A fitted model's guesses for real and hypothetical materials:

Formula	Method	Remark	Conduction-band edge of the second layer above that of the first layer [eV]
Ge0.78125Si0.21875/Ge0.15625Si0.84375 heterojunction on a (001) Si0.5Ge0.5 substrate	ML-HSE06 + spin-orbit coupling	this method failed a lab check	-0.48
Al0.875Ga0.125P0.8125Sb0.1875/GaAs0.625P0.375 on Hg0.5Mg0.5S(110)	ML-HSE06 + spin-orbit coupling	this method failed a lab check	0.00
AlSb/Al0.375Ga0.625As0.8125P0.125Sb0.0625 on GaSb(001)	ML-HSE06 + spin-orbit coupling	this method failed a lab check	-0.83
Hg0.0625Cd0.125Mg0.8125S0.3125Te0.6875/Zn0.6875Mg0.3125Te on MgS0.3125Te0.6875(001)	ML-HSE06 + spin-orbit coupling	this method failed a lab check	0.42